Calculated results with some random noise added

With approximate HSE06, we obtain for a complex of sulfur replacing a carbon atom and an extra, interstitial hydrogen atom in 4H-SiC (remark: S_C–H_i(+3) is lower with its parts further apart) a charge-conserving binding energy for S_C(+2) + H_i(+1) → S_C–H_i(+3) of -0.96 eV.
Calculations on C substituting for O next to In on the Ga site in beta-Ga2O3 with approximate HSE06 (remark: the host may rearrange around C_O–In_Ga(+2); the host may rearrange around C_O(+2)) yield a fixed-charge binding energy for C_O(+2) + In_Ga(0) → C_O–In_Ga(+2) of -0.33 eV.
Calculations on N at a site normally held by O adjacent to the La-on-Hf substitution in HfSiO4 in I41/amd with approximate HSE06 (remark: La_Hf–N_O(+1) has rearranged away from the named sites; the host may rearrange around La_Hf–N_O(+1); the host may rearrange around La_Hf–N_O(+3)) yield a (+3/+1) level measured from the valence band maximum of 1.47 eV.
Calculations on a complex of the Ta_Hf substitutional defect and Lu at a site normally held by Hf at nearest-neighbour separation in monoclinic HfO2 in P21/c with approximate HSE06 yield a binding energy for Lu_Hf(-1) + Ta_Hf(-1) → Lu_Hf–Ta_Hf(-2) of 0.36 eV.
Calculations on a complex of substitutional Hf on the Zr sublattice and Si on the Zr site in monoclinic ZrO2 in P21/c with approximate HSE06 (remark: some electrons of Hf_Zr–Si_Zr(-2) may be the host's own; some electrons of Si_Zr(-2) may be the host's own) yield a complex binding energy, Hf_Zr(0) + Si_Zr(-2) → Hf_Zr–Si_Zr(-2) of -0.59 eV.
With approximate HSE06, we obtain for Sc on Ga's site next to interstitial Ga in wurtzite GaN in P63mc (remark: the host may rearrange around Sc_Ga–Ga_i(-1)) a binding energy associated with Sc_Ga(0) + Ga_i(+1) + 2 e⁻ → Sc_Ga–Ga_i(-1) of 0.51 eV.
Calculations on Zn replacing a Ga atom paired with a Ga vacancy in crystalline InGaZnO4, with Ga and Zn ordered in rows with approximate HSE06 (remark: the host may rearrange around Zn_Ga–v_Ga(0); the host may rearrange around Zn_Ga–v_Ga(-1)) yield a position of the 0/-1 level above the VBM of 1.28 eV.
Calculations on the first-neighbour pair formed by a single C atom replacing Al and a vacant O site in α-Al2O3 in R-3c with approximate HSE06 (remark: C_Al–v_O(-1) can rearrange into a lower defect; C_Al–v_O can rearrange into a lower defect) yield a position of the +1/-1 level above the VBM of 4.7 eV.
With approximate HSE06, we obtain for mobile interstitial Zr with charge +4 in GeO2 in P42/mnm (rutile) (remark: In r2SCAN a form with the displaced host atom further from the guest, or the host further rearranged, lies up to 0.6 eV below the lowest compact form) a migration barrier (in all three dimensions) of 1.98 eV.
With approximate HSE06, we obtain for Ga occupying one Si site adjacent to P at a site normally held by Si in α-quartz SiO2 an energy released by the reaction Ga_Si(0) + P_Si(+1) → Ga_Si–P_Si(+1) of 0.78 eV.
With approximate HSE06, we obtain for the C_Si-P_Si complex in diamond cubic Si in Fd-3m an association energy for C_Si(0) + P_Si(+1) + 2 e⁻ → C_Si–P_Si(-1) of 0.24 eV.
Calculations on a complex of Al on the Zr site and F at an O site in HfZrO4 in Pc (an ordered alloy) with approximate HSE06 yield a transition level above valence band (-1/-2) of 5.85 eV.
Calculations on zinc at an indium site beside substitutional nitrogen on the oxygen sublattice in bixbyite In2O3 with approximate HSE06 (remark: at or just beyond a band edge in HSE06) yield a -1/-2 level relative to the VBM of 2.28 eV.
Calculations on B_int [+3] in wurtzite BeO with approximate r2SCAN (remark: r2SCAN's barrier changed by +0.32 eV from the smaller supercell to the larger, so it may not be converged in the cell's size) yield a migration enthalpy (in all three dimensions) of 2.07 eV.
Calculations on the N_O-V_Y pair in cubic Y2O3 with approximate HSE06 yield a +1/0 level relative to the VBM of 2.35 eV.
With approximate r2SCAN, we obtain for the 0 state of diffusing Ru interstitials in ZnS in F-43m (zinc-blende, unpaired electrons: 2) a rate-limiting migration barrier (in all three dimensions) of 0.51 eV.
With approximate HSE06, we obtain for a nearest-neighbor pair of a silicon vacancy and an oxygen vacancy in sinoite (Si2N2O) (remark: the host may rearrange around v_Si(-2); v_Si can rearrange into a lower defect) a binding energy with the Fermi level at mid-gap of 2.94 eV.
Calculations on a vacancy on the Ga site beside S on the As site in zinc-blende GaAs with approximate HSE06 (remark: v_Ga can rearrange into a lower defect) yield a binding energy (positive if they attract) (S_As(+1) + v_Ga(-1) → S_As–v_Ga(0)) of 0.97 eV.